Estimated by a model fitted to DFT

estimated r2SCAN+rVV10 run on LaPd3(111) (Pm-3m)/NdZn(111) (Pm-3m) interface finished: work of separation = 2.5 J m-2
estimated r2SCAN+rVV10 run on Rh2P(100) (Fm-3m)/NaCl(110) (Fm-3m) interface (remark: this method failed a lab check: work of separation) finished: work of separation = 0.9 J m-2
estimated r2SCAN+rVV10 run on AgGaS2(103) (I-42d)/CuRhO2(11-20) (R-3m) interface finished: work of separation = 1.5 J m-2
estimated r2SCAN+rVV10 run on Cmcm Sr2Ta2O7(010) on I-4 Cu2ZnSnSe4(100) finished: work of separation = 0.3 J m-2
estimated r2SCAN+rVV10 run on Ag2BaGeS4(110) (I-42m)/LiNbO2(0001) (P6_3/mmc) interface finished: work of separation = 0.8 J m-2
estimated r2SCAN+rVV10 run on NbAu2(11-20) (P6/mmm)/NaYS2(10-14) (R-3m) interface (remark: this method failed a lab check: work of separation) finished: work of separation = 1.3 J m-2
estimated r2SCAN+rVV10 run on MnS(100) (Fm-3m)/ZrO2(100) (P4_2/nmc) interface finished: work of separation = 1.3 J m-2
estimated r2SCAN+rVV10 run on NdCd(111) (Pm-3m)/Nb5N6(0001) (P6_3/mcm) interface finished: work of separation = 3.3 J m-2